TcSeS (F-43m, no. 216) / ML-r2SCAN / elastic constant (C12) 39 GPa
Y2MnRu3 (P63/mmc, no. 194) / ML-r2SCAN / elastic constant (C12) 124 GPa
Sc2SbRu6S7 (P-62m) / ML-r2SCAN / elastic constant (C12) 102 GPa
Ni2YSi (Pm-3m, no. 221) / ML-r2SCAN / elastic constant (C12) 109 GPa
MoIr6C5 (C2/c) / ML-r2SCAN / elastic constant (C12) 214 GPa
Ni2ZrRu4Zn (R-3m, no. 166) / ML-r2SCAN / elastic constant (C12) 175 GPa
Ga2TaNb2Se6 (R32) / ML-r2SCAN+rVV10 / elastic constant (C12) 37 GPa
PtCuZn4 (C2/m, no. 12) / ML-r2SCAN / elastic constant (C12) 129 GPa
sodium hexafluoroscandate (Na3ScF6) (P-31c, no. 163) / ML-r2SCAN+rVV10 / elastic constant (C12) 34 GPa
SrCaRu2As2 (P4mm) / ML-r2SCAN / elastic constant (C12) 53 GPa
Ba3Mg9H12Pd3Rh (Pm-3n, no. 223) / ML-r2SCAN / elastic constant (C12) 33 GPa
Sc5Bi3 (Pca21, no. 29) / ML-r2SCAN / elastic constant (C12) 45 GPa
La6Pt5Te (Cmmm, no. 65) / ML-r2SCAN / elastic constant (C12) 58 GPa
PrCr2Sc20 (Fd-3m) / ML-r2SCAN / elastic constant (C12) 36 GPa
YIn7 (Fm-3m) / ML-r2SCAN / elastic constant (C12) 41 GPa
MgTi12Co10Pd (C2/m, no. 12) / ML-r2SCAN / elastic constant (C12) 92 GPa